- orthorhombic MnSO4 in Pnma, at 300 kelvin: ML-r2SCAN+U lattice thermal conductivity 1.91 W/(m K)